Surrogate-model predictions

{"formula": "CaP(10-10) with a Nb3S4(10-10) overlayer", "xc": "estimated r2SCAN+rVV10", "remark": "this method failed a lab check: work of separation", "interface separation energy [J/m^2]": 1.58}
{"formula": "Nb2GaC(0001) with an YbPd(110) overlayer", "xc": "estimated r2SCAN+rVV10", "interface separation energy [J/m^2]": 3.14}
{"formula": "TaO2(100) with a Ti3AlN(111) overlayer", "xc": "estimated r2SCAN+rVV10", "interface separation energy [J/m^2]": 3.66}
{"formula": "P63/mmc Zr(10-11) on Pm-3m FeCo(110)", "xc": "estimated r2SCAN+rVV10", "interface separation energy [J/m^2]": 4.33}
{"formula": "Sb2TeSe2(0001) with a Bi2Ir2O7(111) overlayer", "xc": "estimated r2SCAN+rVV10", "remark": "this method failed a lab check: work of separation", "interface separation energy [J/m^2]": 0.67}
{"formula": "NaYS2(0001) with an Al(100) overlayer", "xc": "estimated r2SCAN+rVV10", "remark": "this method failed a lab check: work of separation", "interface separation energy [J/m^2]": 0.28}
{"formula": "RbNdSe2(0001) with an AlB2(0001) overlayer", "xc": "estimated r2SCAN+rVV10", "remark": "this method failed a lab check: work of separation", "interface separation energy [J/m^2]": 0.38}
{"formula": "Ba2Nb5O9(001) with an In(001) overlayer", "xc": "estimated r2SCAN+rVV10", "interface separation energy [J/m^2]": 0.92}